Estimates for ideal, clean interfaces

ML-estimated r2SCAN+rVV10 predicts that cubic ZnS(110) grown on cubic CaO(100) has an ideal work of separation of 0.42 J/m2.